Surrogate-model predictions

compound  method  remark  work of separation [J m⁻²]
Au (001)/C-terminated Ti₃AlC (001) (antiperovskite structure)  surrogate r²SCAN+rVV10  this method has passed no lab check, and failed one on pairs that react  2.75
rock-salt LiF (100) covered by orthorhombic MgTi₂O₅ (001)  surrogate r²SCAN+rVV10  -  0.5
rhombohedral NiS (112̄0) covered by cubic Cu₃Au (110)  surrogate r²SCAN+rVV10  -  1.86
β′-TaRu (101) covered by fcc Al (111)  surrogate r²SCAN+rVV10  -  3.47
orthorhombic ZrPtGe (100) covered by C15 YNi₂ (100)  surrogate r²SCAN+rVV10  -  3.42
Pmc21 AlGaN2(100) [wurtzite (11-20)] on Fm-3m HfO2(110)  surrogate r²SCAN+rVV10  -  2.03
cubic Rb₂PtCl₆ (111) covered by bcc Mo (111)  surrogate r²SCAN+rVV10  this method failed a lab check: work of separation  1.56
Pbcn FeAl3Si2(001) on P42/ncm AuI(001)  surrogate r²SCAN+rVV10  this method failed a lab check: work of separation  0.56
hexagonal CdS (112̄0) covered by hexagonal Pt₂Ge (101̄0)  surrogate r²SCAN+rVV10  this method failed a lab check: work of separation  1.2
Pb (111)/HfSiO₄ (101) (zircon structure)  surrogate r²SCAN+rVV10  this method failed a lab check: a work of adhesion's change between two substrates  0.71
Be(0001) on Pd-ended PdCoO2(0001) (delafossite structure)  surrogate r²SCAN+rVV10  this method has passed no lab check, and failed one on pairs that react  5.49
P63/mmc Tm(10-10) on R-3m KNdS2(0001)  surrogate r²SCAN+rVV10  this method failed a lab check: work of separation  0.38
AuCu3-type TmIn₃ (111) covered by cubic Sc₃InN (111)  surrogate r²SCAN+rVV10  -  2.55
fluorite-type NiSi₂ (110) covered by hexagonal Ru (101̄1)  surrogate r²SCAN+rVV10  -  4.53
Bi (0001)/LiGaO₂ (100) (β-NaFeO2 structure)  surrogate r²SCAN+rVV10  this method failed a lab check: a work of adhesion's change between two substrates  0.62
Zr(0001) on ZrO2(001) (baddeleyite structure)  surrogate r²SCAN+rVV10  this method failed a lab check: a work of adhesion's change between two substrates  2.73
PbFCl-type CaHBr (001) covered by cubic AgCl (100)  surrogate r²SCAN+rVV10  -  0.45
hexagonal C (0001) covered by tetragonal CoGa₃ (100)  surrogate r²SCAN+rVV10  -  0.31
monoclinic ScNbO₄ (010) covered by marcasite-type CuSe₂ (010)  surrogate r²SCAN+rVV10  this method failed a lab check: work of separation  0.44
trigonal MgI₂ (0001) covered by hexagonal Ta₂AlC (0001)  surrogate r²SCAN+rVV10  this method failed a lab check: work of separation  0.33
hexagonal Ru (0001) covered by rutile RuO₂ (110)  surrogate r²SCAN+rVV10  -  2.66
cubic ScS (100) covered by hexagonal FeSn (202̄1)  surrogate r²SCAN+rVV10  -  1.09
cubic LaMg₂ (111) covered by orthorhombic Nb₃B₄ (001)  surrogate r²SCAN+rVV10  -  2.78
Pnma NaMgF3(010) on I4/mcm AgAuF4(100)  surrogate r²SCAN+rVV10  -  0.67
orthorhombic SrBi₂Ta₂O₉ (100) covered by β′-TaRu (110)  surrogate r²SCAN+rVV10  this method failed a lab check: work of separation  3.37
cubic Si (100) covered by tetragonal Cu₂ZnGeSe₄ (101)  surrogate r²SCAN+rVV10  -  1.52
body-centered tetragonal In (001) covered by trigonal TiTe₂ (0001)  surrogate r²SCAN+rVV10  -  0.54
trigonal Co₂AlSi₂ (0001) covered by monoclinic Ni₃Sn₄ (201̄)  surrogate r²SCAN+rVV10  -  2.55
rhombohedral LiRhO₂ (101̄4) covered by hexagonal C (0001)  surrogate r²SCAN+rVV10  this method failed a lab check: work of separation  0.64
wurtzite-stannite Cu₂MgSiSe₄ (010) covered by orthorhombic Nb₂C (100)  surrogate r²SCAN+rVV10  this method failed a lab check: work of separation  2.13
cubic ScB₁₂ (110) covered by cubic TiN (100)  surrogate r²SCAN+rVV10  -  2.3
orthorhombic SrHfO₃ (010) covered by tetragonal Hf₃Te₂ (001)  surrogate r²SCAN+rVV10  this method failed a lab check: work of separation  0.45